Predictions of a model fitted to DFT for real and hypothetical materials.

Compound; Symmetry; System; Functional; Remark; Result
largely disordered PtZr/a-SiO₂ gate stack; -; -; ML-DFT-r2SCAN; "a learned potential made the glass; this method failed a lab check"; effective work function 3.63 eV
ordered Mg₀.₂₅Cd₀.₇₅Te; #121; In(Cd); ML-r2SCAN+rVV10 with HSE06 band edges; further charges may be stable; transition level above valence band (+1/0) 1.92 eV
amorphous Sb25Ge5Te36S34; -; -; ML-DFT-r2SCAN; a learned potential made the glass; static dielectric constant 28.0
Hf₅SiGe₃(0001) surface; #193; -; ML-DFT-r2SCAN; -; surface energy 1.92 J/m2